Estimates, from a fitted model

For each compound: ML-estimated thermal conductivity [W/(m K)]; ML-estimated enthalpy of formation ΔH_f [eV/at.]
SiC₁.₀₁₇B₀.₀₁₇₉S₀.₀₀₁₁ = 170, -0.33
Fe₀.₉Ca₀.₁SbSe = 2.98, -0.38
LiMo₂NdO₈ = 2.50, -2.54
In₇.₃₅Ga₀.₆₅SbAs₇ = 5.7, -0.27
F₇H₂Na₅ = 5.5, -2.68
BrCd = 1.11, -0.80
Cu₃K₃Sb₄ = 3.21, -0.30
Cs₆O₆Se = 0.63, -1.58
As₁₂La₇Pd₁₇ = 8.2, -0.92
Pd₂AlC₀.₀₉Sb₂.₉₁ = 11.8, -0.42
HSeTl = 0.79, -0.18
Se₄SrYb₂ = 1.39, -2.06
As₃S₉Zn₂ = 1.94, -0.32
Al₂BiEuS₆ = 0.95, -1.30
As₈CdGeZn₉ = 2.00, -0.25
Ir₂O₇Te₂ = 5.0, -0.98